According to ML-r2SCAN with HSE06 band edges, the tellurium vacancy in hexagonal V2AgLiTe3 (#186) (remark: further charges may be stable) has a (+1/0) CTL above the VBM of 0.49 eV. At the ML-r2SCAN meta-GGA level, the c-BN(001)–YGe interface shows an interfacial energy of 2.78 J/m². According to ML-r2SCAN meta-GGA, cubic Cu2Y(111) (#227) has a DFT-r2SCAN CO adsorption energy of -2.13 eV. At the ML-r2SCAN meta-GGA level, orthorhombic CuTh3N(010) (#63) shows a γ_surf of 1.13 J/m². According to ML-HSE06 with spin–orbit coupling, GaP0.375As0.625/AlAs0.25P0.5Sb0.25, (001) orientation, at the in-plane lattice constant of GaAs (remark: this method failed a lab check) has a valence band offset ΔE_v (positive if lower in AlAs0.25P0.5Sb0.25) of 0.17 eV. At the ML model of the study of a defect (r2SCAN, against HSE06's band edges) level, scandium incorporated on the titanium sublattice in tetragonal TiAgLaO4 (#129) (remark: further charges may be stable) shows a ΔH_f of the defect at E_F = E_VBM + E_g/2 in its most favorable growth limit of 0.45 eV. According to ML-r2SCAN meta-GGA, hexagonal ZnLa2Ge3(20-21) (#191) has a γ_surf of 0.84 J/m². According to ML-r2SCAN+rVV10, Cr(110) bonded to LiGaO2(010) (remark: this method failed a lab check) has an ideal work of separation (W_sep) of 2.20 J/m². According to ML-r2SCAN meta-GGA, cubic Bi28Ni3Sb2Se9 (#199) has a bulk modulus B_0 of 30.1 GPa. At the ML-r2SCAN+rVV10 level, Mn12H18Br4 (Cc) shows an effective mass of electrons of 3.6 m_e. According to an ML model of a learned potential, amorphous Ge14Sb8Se78 has a ρ_mass of 4.27 g/cc. At the ML-r2SCAN meta-GGA level, monoclinic Cd2BeMg3Se3S3 (#5) shows an isotropic average of the lattice thermal conductivity tensor at room temperature without isotopic disorder (phonon Boltzmann equation, r2SCAN meta-GGA) of 6.7 W/(m·K). At the ML-r2SCAN meta-GGA level, a neutral Sc vacancy in Sc4PdGa12 (Im-3m) (Sc-rich) shows an E_form of 2.40 eV. At the ML-r2SCAN meta-GGA level, orthorhombic C5H9N2O8Tb (#20) shows an ε_inf of 2.52. At the ML-r2SCAN meta-GGA level, H in Al at 850 K shows a Gibbs energy of GB segregation of -0.18 eV. At the ML model of a learned potential level, amorphous Al2O3-Y2O3-SiO2-Sc2O3 (18.2 mol% SiO2, 11.8 mol% Y2O3 and 4.5 mol% Sc2O3, balance Al2O3) shows a ρ_mass of 3.25 g/cc. According to ML-r2SCAN+rVV10, amorphous Sb17Sn33Te50 (remark: a learned potential made the glass) has an energy of formation of -0.05 eV/atom. At the ML-r2SCAN meta-GGA level, the neutral germanium vacancy in orthorhombic FeMnGe (#62) (μ_Ge at the Ge-rich limit) shows an E_form of 2.02 eV. According to ML-r2SCAN meta-GGA, Be2SeS3 (I-4) has a clamped-ion permittivity ε_∞ computed with the r2SCAN functional of 6.26. According to ML-r2SCAN meta-GGA, orthorhombic Ga4CuLa (#51) has a rigidity modulus of 37.4 GPa. According to ML-r2SCAN+rVV10, hexagonal NbTiGe3(20-21) (#194) has a γ_surf of 1.64 J/m². At the ML-r2SCAN meta-GGA level, Sr2Y2O5 (C2) (remark: without LO-TO splitting) shows a highest phonon wavenumber at q = 0 (without LO–TO splitting) of 548 1/cm. According to ML-r2SCAN+rVV10 with HSE06 band edges, single-layer GeS/1T-TaS2 (remark: this method failed a lab check) has a φ_Bn of 1.94 eV. At the ML-r2SCAN+rVV10 with HSE06 band edges level, tetragonal SnO(001)/TiO2(110) (P4_2/mnm) shows a valence band offset ΔE_v (positive if lower in TiO2) of 2.79 eV. According to ML-r2SCAN meta-GGA, Mn4Nb3MoO (I4/mmm) has an estimated band gap of 0.00 eV. According to ML-r2SCAN+rVV10 with HSE06 band edges, the trigonal ZrTe2(0001)/olivine-type BeAl2O4(101) contact (remark: this method failed a lab check) has a φ_Bn of 5.37 eV. According to ML-r2SCAN+rVV10 with HSE06 band edges, P6/mmm ZrB2(10-11) on F-43m BeTe(110) (remark: this method failed a lab check) has a φ_Bn of 1.22 eV. At the ML model of a learned potential level, amorphous Si86Ta14 oxide shows a ρ_mass of 2.88 g/cc. At the ML-HSE06 hybrid DFT level, monoclinic SiF3 (#15) shows an ε_inf of 1.94. At the ML-r2SCAN+rVV10 level, rock-salt LiI(111) on a monoclinic Ba2Bi2O5(100) substrate (remark: this method failed a lab check) shows a separation work of 0.59 J/m². At the ML model of a learned potential level, amorphous La2O3-Sc2O3-SiO2-MgO (27.9 mol% Sc2O3, 23 mol% SiO2 and 13.1 mol% MgO, balance La2O3) shows a ρ_mass of 4.89 g/cc. At the ML-r2SCAN meta-GGA level, crystalline Ti3ZrN4 on amorphous HfO2 with 7 O/nm² between them (remark: a learned potential made the glass; this method failed a lab check) shows a gate electrode EWF of 5.02 eV.